Machine-learning estimates, not calculations

{"compound": "SiC", "space_group": "F-43m", "system": "vanadium migration by the vacancy mechanism, 3C, on Si's site, paired with a vacancy of Si, charge -2", "method": "ML-HSE06", "migration barrier [eV]": 3.88}
{"compound": "ZrO2", "space_group": "P42/nmc", "system": "Fe migration by the interstitial mechanism, tetragonal, charge +4", "method": "estimated r2SCAN", "migration barrier [eV]": 2.34}
{"compound": "gallium monoarsenide", "system": "diffusion of As-site Cl via As vacancies, 3+ charge state", "method": "estimated r2SCAN", "migration barrier [eV]": 2.36}
{"compound": "rutile tin(IV) oxide", "space_group": "No. 136", "system": "interstitial W diffusion, 1+ charge state", "method": "ML-estimated r2SCAN", "migration barrier [eV]": 1.16}
{"compound": "gallium(III) antimonide", "system": "diffusion of Ga-site Ti via Ga vacancies, 1+ charge state", "method": "ML-r2SCAN", "migration barrier [eV]": 1.75}
{"compound": "zinc-blende boron nitride", "space_group": "No. 216", "system": "diffusion of B-site Ge via B vacancies, 2- charge state", "method": "ML-estimated HSE06", "migration barrier [eV]": 3.63}
{"compound": "zinc telluride", "system": "interstitial Mo diffusion, neutral charge state", "method": "ML-estimated r2SCAN", "migration barrier [eV]": 0.97}
{"compound": "zinc-blende boron monoarsenide", "space_group": "No. 216", "system": "diffusion of B-site Ba via B vacancies, 2+ charge state", "method": "ML-HSE06", "migration barrier [eV]": 3.95}
{"compound": "corundum aluminum(III) oxide", "space_group": "No. 167", "system": "diffusion of O-site Cl via O vacancies, 1- charge state", "method": "ML-HSE06", "migration barrier [eV]": 5.33}
{"compound": "polar orthorhombic hafnium(IV) oxide", "space_group": "No. 29", "system": "interstitial S diffusion, neutral charge state", "method": "ML-estimated HSE06", "migration barrier [eV]": 0.97}
{"compound": "Sc2O3", "space_group": "Ia-3", "system": "C migration by the vacancy mechanism, bixbyite, on O's site, paired with a vacancy of O, charge 0", "method": "surrogate r2SCAN", "migration barrier [eV]": 2.05}
{"compound": "aluminium nitride", "system": "interstitial vanadium diffusion, 1+ charge state", "method": "ML-predicted HSE06", "migration barrier [eV]": 2.06}
{"compound": "indium monophosphide", "system": "interstitial Mo diffusion, neutral charge state", "method": "ML-estimated HSE06", "migration barrier [eV]": 1.22}
{"compound": "cadmium(II) telluride", "system": "interstitial Hf diffusion, 3+ charge state", "method": "ML-r2SCAN", "migration barrier [eV]": 1.23}